Estimates from a network trained on simulations for possibly hypothetical materials

ML-r2SCAN+rVV10 with HSE06 band edges run on Cu₃NbSe₄(110) grown on Cu₂O(110) finished: band offset VBM(film) − VBM(substrate) = -0.39 eV
ML-r2SCAN+rVV10 with HSE06 band edges run on LuNbO₄(010) grown on c-BN(100) finished: band offset VBM(film) − VBM(substrate) = -2.55 eV
ML-r2SCAN+rVV10 with HSE06 band edges run on TlF(001) grown on hexagonal CdSe(101̄0) finished: band offset VBM(film) − VBM(substrate) = -1.08 eV
ML-r2SCAN+rVV10 with HSE06 band edges run on Si₂N₂O(010) grown on ZnTe(110) finished: band offset VBM(film) − VBM(substrate) = -1.73 eV